Read every value below as a machine-learned estimate of what the stated method would give, not as a calculation or measurement. Some random noise has been added.

The pairing energy (isolated defects minus complex) for neutral defects obtained with ML-predicted HSE06 for a Pd_{i}-Fe_{i} pair in cuprite red copper oxide is 1.8 eV.
The ML-predicted HSE06 data give the trap binding energy (last interstitial only, all species neutral, positive if trapped) for the defect in diamond-cubic Ge (Fd-3m) made by adding an interstitial Mn atom to a cluster of two Zn substituted next to a vacancy as about 2.4 eV.
The ML-predicted HSE06 value of the interstitial trapping energy (energy before capture minus energy after, neutral charge states throughout) for the complex formed when an extra Mo atom between lattice sites joins the vacancy-centred As3V cluster in diamond cubic elemental silicon is 1.58 eV.
The E_b for neutral pair from neutral constituents (> 0 is attractive) obtained with ML-predicted HSE06 for N(i)–Cr(Ge) in Ge is 2.6 eV.
The dopant segregation energy (best interface site relative to the semiconductor interior, negative if the interface is preferred) that ML-predicted r²SCAN assigns to an interface between LaSi2 and SiGe (110) containing an interstitial Ta atom (remark: an idealized interface) is -1.31 eV.
What does ML-predicted r²SCAN give for the relaxed adhesion energy (work per area to split the interface, minimized over which surface keeps the impurity) of the Zn (0001)/LiGaO2 (100) boundary decorated with Cl at a dose of 3.2e14 cm^-2 (remark: not checked against measurements)? about 1.0 J/m^2.
Next is an Al-on-Ge substitution next to Pd in an interstitial position (Al$_{\mathrm{Ge}}$–Pd$_{\mathrm{i}}$) in zincblende SiGe (F$\bar{4}$3m, No. 216, ordered alloy phase), where ML-predicted HSE06 puts the E$_{b}$ (isolated defects minus complex) for neutral defects at 1.30 eV.
Our ML-predicted r²SCAN estimate of the work of adhesion (energy per area to part the interface into relaxed surfaces, leaving the impurity where the energy is lower) for the interface between CoAl (110) and Al-terminated AlB2 (0001) containing H at 4.7 atoms per nm² (remark: not checked against measurements) is 2.50 J/m^2.
Going by ML-predicted HSE06, the binding energy of the complex for neutral pair from neutral constituents (energy released on pairing) for interstitial Au next to interstitial Cl in α-Al2O3 (R-3c) should be 3.4 eV.
ML-predicted HSE06 binding energy (positive if they attract) (between neutral defects) for P_As–Fe_i in CuAu-I ordered InGaAs2 (ordered arrangement of the alloy atoms): 0.4 eV.
[ML-predicted HSE06] The pairing energy for neutral defects (positive = bound) for a complex of an interstitial tantalum atom and a barium substitutional on gallium (Taᵢ–Ba_{Ga}) in wurtzite GaN is about 4.0 eV.
In the ML-predicted HSE06 description of the Ag_i defect attached to the BeV cluster in α-germanium (remark: all defects neutral), the binding energy of the added interstitial is about 3.53 eV.
Turning to one Hf atom in an interstitial position sitting between the Sn (white tin) film and the Ge (001) surface (remark: an idealized interface), the ML-predicted r²SCAN energy of segregation (dopant at the optimal interface site minus dopant in the semiconductor) amounts to about -2.3 eV.
With exchange and correlation described by ML-predicted HSE06, the association energy (positive = bound) for neutral pair from neutral constituents for Cu on Ge's site next to interstitial Ti in alpha-quartz GeO2 (P3121) is about 6.0 eV.
